Estimated by a model fitted to DFT

film of cubic YPt₃(100) on tetragonal Cu₂CdGeSe₄(001) by estimated r2SCAN+rVV10 (remark: this method failed a lab check: work of separation) → work of separation 1.81 J/m2
film of hexagonal Co(101̄1) on cubic GaSb(110) by estimated r2SCAN+rVV10 (remark: this method failed a lab check: work of separation) → work of separation 2.13 J/m2
film of tetragonal Y₂BiO₂(001) on cubic FeNi₃(100) by estimated r2SCAN+rVV10 → work of separation 2.7 J/m2
film of Td-TaIrTe₄(001) on orthorhombic YGe₃(010) by estimated r2SCAN+rVV10 → work of separation 1.41 J/m2
film of cubic ZrN(100) on cubic V₃Si(100) by estimated r2SCAN+rVV10 → work of separation 3.58 J/m2
film of tetragonal Ba₄Sb₂O(101) on hexagonal CdS(112̄0) by estimated r2SCAN+rVV10 → work of separation 0.84 J/m2
film of tetragonal Ca₄Sb₂O(001) on tetragonal NiF₂(100) by estimated r2SCAN+rVV10 → work of separation 0.97 J/m2
film of orthorhombic BaZnOS(001) on cubic GaSb(100) by estimated r2SCAN+rVV10 → work of separation 0.59 J/m2
film of body-centered cubic Ra(110) on orthorhombic AlGaN₂(100) [wurtzite (11-20)] by estimated r2SCAN+rVV10 (remark: this method failed a lab check: work of separation) → work of separation 1.34 J/m2
film of orthorhombic FeAl₆(100) on cubic CsH(100) by estimated r2SCAN+rVV10 (remark: this method failed a lab check: work of separation) → work of separation 0.64 J/m2
R-3m As(0001) on P4/nmm BiOF(001) by estimated r2SCAN+rVV10 (remark: this method failed a lab check: work of separation) → work of separation 0.27 J/m2
Pca21 HfO2(210) on Pca21 ZrO2(210) by estimated r2SCAN+rVV10 → work of separation 2.26 J/m2
Pt₃Sn(111) bonded to B-ended Ta₂B(001) by estimated r2SCAN+rVV10 (remark: this method has passed no lab check, and failed one on pairs that react) → work of separation 3.64 J/m2
film of tetragonal TaAs(103) on K2NiF4-type Ba₂ZrS₄(110) by estimated r2SCAN+rVV10 (remark: this method failed a lab check: work of separation) → work of separation 0.78 J/m2
I4/mmm WSi2(110) on Fm-3m ScB12(111) by estimated r2SCAN+rVV10 → work of separation 4.35 J/m2
film of MgCu2-type YNi₂(111) on tetragonal WSi₂(101) by estimated r2SCAN+rVV10 → work of separation 3.73 J/m2
film of cubic Pd₃Sn(100) on orthorhombic InGaN₂(010) [wurtzite (10-10)] by estimated r2SCAN+rVV10 (remark: this method failed a lab check: work of separation) → work of separation 2.45 J/m2
film of CsCl-type TiTc(100) on cubic CsPbBr₃(110) by estimated r2SCAN+rVV10 (remark: this method failed a lab check: work of separation) → work of separation 1.17 J/m2
film of MAX-phase Ti₂GaN(101̄0) on MAX-phase Zr₂InN(0001) by estimated r2SCAN+rVV10 → work of separation 2.04 J/m2
film of cubic LaN(100) on orthorhombic Gd₃NbO₇(010) by estimated r2SCAN+rVV10 → work of separation 0.85 J/m2
film of trigonal Mg₃Sb₂(101̄1) on tetragonal GeO₂(101) by estimated r2SCAN+rVV10 → work of separation 1.3 J/m2
P4/mmm TiAl(110) on Pm-3m PrHg(110) by estimated r2SCAN+rVV10 → work of separation 2.03 J/m2
film of tetragonal TiH₂(112) on trirutile-type MgTa₂O₆(100) by estimated r2SCAN+rVV10 (remark: this method failed a lab check: work of separation) → work of separation 1.65 J/m2
Fd-3m Y2Ti2O7(100) on P-31m CdAs2O6(10-10) by estimated r2SCAN+rVV10 → work of separation 1.73 J/m2
film of rhombohedral Bi₂Te₂S(0001) on palmierite-type Ba₃P₂O₈(0001) by estimated r2SCAN+rVV10 → work of separation 0.25 J/m2
film of orthorhombic Cr₃C₂(001) on cubic LaAlO₃(100) by estimated r2SCAN+rVV10 (remark: this method failed a lab check: work of separation) → work of separation 2.3 J/m2
film of hexagonal Zn(0001) on tetragonal FeGa₃(111) by estimated r2SCAN+rVV10 (remark: this method failed a lab check: work of separation) → work of separation 1.65 J/m2
Fd-3m YNi2(110) on P4/mmm SrNb4O6(001) by estimated r2SCAN+rVV10 → work of separation 2.09 J/m2
film of body-centered cubic V(110) on rhombohedral SrZrN₂(101̄4) by estimated r2SCAN+rVV10 (remark: this method failed a lab check: work of separation) → work of separation 2.2 J/m2
film of 413 MAX phase AlTi₄N₃(0001) on cubic SrF₂(110) by estimated r2SCAN+rVV10 (remark: this method failed a lab check: work of separation) → work of separation 0.6 J/m2
film of rhombohedral Ga₂O₃(101̄1) on rhombohedral RbSmO₂(101̄4) by estimated r2SCAN+rVV10 → work of separation 1.35 J/m2
Im-3m Cs(110) on Fm-3m PbSe(100) by estimated r2SCAN+rVV10 (remark: this method failed a lab check: work of separation) → work of separation 0.47 J/m2